Compound & Symmetry & System & Method & Migration energy ΔEm [eV] \\
\hline
BeIn2O4 & Pnma & O migration by the vacancy mechanism, charge: -2, path: the easiest & ML-HSE06 on a learned potential's paths & 0.88 \\
La2ZrGa27Ru6 & P-62m & La migration by the vacancy mechanism, path: the easiest & ML-r2SCAN on a learned potential's paths & 3.18 \\